Estimates, from a fitted model

ML-estimated v_T [m/s]:
CaInGaSe4 (I-4) is 1800
SrAl3In9AgAs13 is 2200
AgCdInSe3 is 1500
Cs3Nb2Te11 (P21/c) is 1300
Zr3SiC2 is 4600
Zr2.95Sn1.05 is 2400
Mg2Si0.44Sn0.044Ge0.506Bi0.01 is 4100
BaCa3AsCl5 is 2600
Ti0.51Hf0.49C is 4500
Cs2Tl2WCl8 is 1200
Cd0.271Hg0.8Ag0.02Zn0.009Te (P63/mmc) is 1400